Surrogate-model predictions

RuAl(110)/trigonal SiO2(10-11) stack; ML-predicted r²SCAN+rVV10 (remark: this method failed a lab check: work of separation); work of separation: 2.2 J/m²